Q: What does ML-r2SCAN+rVV10 give for 2L-MgSeO3 (remark: this method failed a lab check)?
A: The work of separation is 0.324 J/m².

Task: estimate the ML-r2SCAN+rVV10 with HSE06 band edges result for Fm-3m Al(111) on P-3m1 CaMg2As2(0001), fit 3 (remark: this method failed a lab check).
Answer: electron barrier 1.03 eV

Task: estimate the ML-GGA-PBEsol result for Rh1 W1 [P213, cubic].
Answer: bulk modulus 321 GPa

Task: estimate the ML-r²SCAN result for the crystalline IrW/a-Al2O3 interface, interfacial oxygen 2 nm⁻² (remark: a learned potential made the glass; this method failed a lab check).
Answer: effective work function 4.86 eV

Task: estimate the ML-HSE06 + spin-orbit coupling result for the Ge/InAlP (In fraction 0.875) heterojunction, strained to Si0.5Ge0.5 (001) (remark: this method failed a lab check).
Answer: electron barrier from the first layer into the second -0.03 eV

Task: estimate the ML-r²SCAN result for Al2 O4 Sn1 [Imma, orthorhombic].
Answer: estimated band gap 2.33 eV

Q: What does ML-HSE06 give for Hg1 Mg3 S4 [Pmn21, orthorhombic]?
A: The electronic permittivity is 4.40.

Q: What does ML-r²SCAN give for Ba1 Bi2 O4 [I41, tetragonal]?
A: The energy of formation is -1.77 eV/atom.

Task: estimate the ML-r²SCAN result for an Ag2 Cu7 F12 La7 Se7(102) slab [P4/nmm, tetragonal] (from the bulk band edges).
Answer: ionization energy 3.73 eV

Q: What does ML-r²SCAN give for ZnCu3P10S [P-1]?
A: The shear modulus is 41.4 GPa.

Q: What does ML-r²SCAN give for a-Ta0.54Ti0.38Ba0.08O2.19 (remark: a learned potential made the glass)?
A: The static dielectric constant is 22.0.

Task: estimate the ML-HSE06 + spin-orbit coupling result for the MgSTe (Te fraction 0.5625)/In0.0625Ga0.9375As0.25Sb0.75 heterojunction, strained to InAs (001) (remark: this method failed a lab check).
Answer: hole barrier from the first layer into the second -1.54 eV

Task: estimate the ML model of a dielectric-dependent hybrid + spin-orbit coupling result for the β-(Al0.125Ga0.875)2O3/β-Al0.5In0.25Lu1.25O3 heterojunction, strained to β-Ga2O3 (010) (remark: this method failed a lab check).
Answer: electron barrier from the first layer into the second 1.07 eV

Q: What does ML-r²SCAN give for Rh and Ga on each other's sites in GaRh [Pm-3m] (charge: 0)?
A: The energy to exchange two nearby atoms is 2.68 eV.

Q: What does ML-r2SCAN with HSE06 band edges give for LaRh2 on SiGe(001) (remark: this method failed a lab check)?
A: The electron barrier is 0.60 eV.

Q: What does an ML model of a learned potential give for a-Se0.72As0.2Ga0.08?
A: The density is 4.30 g/cm³.

Q: What does ML-HSE06 give for a Ba3 Li1 O6 Ta1(01-12) slab [R-3c, rhombohedral] (from the bulk band edges)?
A: The ionization energy is 3.73 eV.

Task: estimate the ML-r2SCAN with HSE06 band edges result for a substitutional palladium impurity at the sulfur site (Pd_S) in Ag8 Ge1 S6 [Pna21, orthorhombic] (remark: further charges may be stable).
Answer: transition level above valence band (+1/0) 0.59 eV

Task: estimate the ML-HSE06 result for a substitutional aluminum impurity at the zinc site (Al_Zn) in zinc monosulfide [P63mc, hexagonal] (remark: further charges may be stable).
Answer: transition level above valence band (+1/0) 3.40 eV

Q: What does ML-HSE06 give for Cs2TcI2Cl4 [I4/mmm]?
A: The estimated band gap is 2.54 eV.

Task: estimate the ML-G0W0 with spin-orbit coupling result for As2 Ba1 O8 Sr2 [R-3m, rhombohedral].
Answer: estimated band gap 7.27 eV

Task: estimate the ML-r2SCAN+rVV10 result for Ba2Sr2Zn2Sb2AsP [Cmc21].
Answer: hole mass 0.322 m_e

Task: estimate the ML-r²SCAN result for Ag47 S24 Tl1 [Pm, monoclinic].
Answer: electronic permittivity by r2SCAN 8.5

Q: What does ML-r²SCAN give for the (0001) surface of Sr2CaAs4P2Pt3 [P-3m1]?
A: The work function is 4.10 eV.

Task: estimate the ML-HSE06 result for Sb8 Se24 Sr31 Tc1 [R3m, rhombohedral].
Answer: estimated band gap 1.20 eV

Task: estimate the ML-r²SCAN result for amorphous Si67Mg29Ti4 oxynitride with 24% N (remark: a learned potential made the glass).
Answer: estimated gap with tail states 2.64 eV

Q: What does ML-r2SCAN with HSE06's shift give for amorphous Si43Y26Al24B7 oxynitride with 12% N (remark: a learned potential made the glass; this method failed a lab check)?
A: The estimated Tauc gap is 5.53 eV.

Q: What does ML-r2SCAN+U+rVV10 give for the (0001) surface of CaI2 [P-3m1] (from the bulk band edges)?
A: The ionization energy is 6.85 eV.

Q: What does ML-r2SCAN+D3 give for a-Se0.41As0.37Te0.17Al0.05 (remark: a learned potential made the glass)?
A: The estimated gap without tail states is 1.42 eV.

Q: What does ML-r2SCAN+rVV10 give for a-Ge0.36Se0.32As0.32 (remark: a learned potential made the glass)?
A: The density is 4.76 g/cm³.

Q: What does ML-r2SCAN+rVV10 with HSE06 band edges give for cubic GaAs(110) grown on cubic FeSi(110)?
A: The valence offset (film less substrate) is -0.05 eV.

Task: estimate the ML-r2SCAN+rVV10 result for ML PtS2 in contact with HfN(100).
Answer: unrelaxed work of separation 2.63 J/m²